Machine-learning estimates, not calculations

{"compound": "wurtzite GaN", "space_group": "P63mc", "system": "Ag on Ga's site next to Sc on Ga's site", "method": "ML-predicted HSE06", "binding energy (positive if they attract) (Ag_Ga(0) + Sc_Ga(0) → Ag_Ga–Sc_Ga(0)) [eV]": 0.08}
{"compound": "monoclinic ZrO2", "space_group": "P21/c", "system": "1NN complex of Ge occupying one Zr site with the N_i defect", "method": "estimated HSE06", "neutral complex dissociation energy [eV]": 0.77}